Estimated by a model fitted to DFT

CoSi2(110)/ScPtSb(110)
functional: surrogate r²SCAN+rVV10
remark: this method failed a lab check: work of separation
W_sep: 2.48 J m-2

P21/c MoO2(010) on P-3m1 MgCl2(0001)
functional: surrogate r²SCAN+rVV10
remark: this method failed a lab check: work of separation
W_sep: 0.17 J m-2

P-3m1 PtSe2(0001) on P-3m1 CaO2H2(0001)
functional: surrogate r²SCAN+rVV10
remark: this method failed a lab check: work of separation
W_sep: 0.33 J m-2

NbB(111)/Sr(111) interface
functional: surrogate r²SCAN+rVV10
remark: this method has passed no lab check, and failed one on pairs that react
W_sep: 2 J m-2

GaPO4(01−12)/K(110) interface
functional: surrogate r²SCAN+rVV10
remark: this method failed a lab check: a work of adhesion's change between two substrates
W_sep: 1.57 J m-2

Im-3m W(110) on Fm-3m Ag(100)
functional: surrogate r²SCAN+rVV10
W_sep: 3.14 J m-2

CoSi2(111)/Ta2C(01-11)
functional: surrogate r²SCAN+rVV10
W_sep: 3.36 J m-2

Cmcm ScGe(111) on Fm-3m CdF2(111)
functional: surrogate r²SCAN+rVV10
remark: this method failed a lab check: work of separation
W_sep: 1.47 J m-2

ZrN(001)/Ca(111) interface
functional: surrogate r²SCAN+rVV10
remark: this method has passed no lab check, and failed one on pairs that react
W_sep: 1.37 J m-2

NbB(010)/Ta(110) interface
functional: surrogate r²SCAN+rVV10
remark: this method has passed no lab check, and failed one on pairs that react
W_sep: 4.76 J m-2

NiSb(0001)/Cu2SnTe3(101)
functional: surrogate r²SCAN+rVV10
W_sep: 2.11 J m-2

Fm-3m Pt(100) on Fm-3m Co2FeGa(111)
functional: surrogate r²SCAN+rVV10
W_sep: 4.92 J m-2

ZrB12(111)/YNiSb(100)
functional: surrogate r²SCAN+rVV10
remark: this method failed a lab check: work of separation
W_sep: 3.09 J m-2

RbF(100)/Li2O(111)
functional: surrogate r²SCAN+rVV10
W_sep: 0.33 J m-2

Li(110)/Ga(111)
functional: surrogate r²SCAN+rVV10
W_sep: 1.84 J m-2

fcc Co(110)/ScTe(10-11)
functional: surrogate r²SCAN+rVV10
W_sep: 2.77 J m-2

Ti3AlC2(0001)/Bi(01-15)
functional: surrogate r²SCAN+rVV10
W_sep: 2.27 J m-2

P21/c MoO2(10-1) on Pnma YScO3(110)
functional: surrogate r²SCAN+rVV10
remark: this method failed a lab check: work of separation
W_sep: 2.01 J m-2

P2/c YTaO4(001) on C2/c GdNbO4(010)
functional: surrogate r²SCAN+rVV10
W_sep: 1.97 J m-2

Ti2AlN(0001)/NbGa3(112)
functional: surrogate r²SCAN+rVV10
W_sep: 4.02 J m-2

NbSi2(11−21)/Cr(110) interface
functional: surrogate r²SCAN+rVV10
remark: this method has passed no lab check, and failed one on pairs that react
W_sep: 4.02 J m-2

Y2BiO2(103)/TaP(103)
functional: surrogate r²SCAN+rVV10
W_sep: 1.18 J m-2

Zr-terminated SrZrO3(010)/Cd(0001) interface
functional: surrogate r²SCAN+rVV10
remark: this method failed a lab check: a work of adhesion's change between two substrates
W_sep: 0.7 J m-2

ScAl3(110)/LiRhO2(10-14)
functional: surrogate r²SCAN+rVV10
remark: this method failed a lab check: work of separation
W_sep: 3.36 J m-2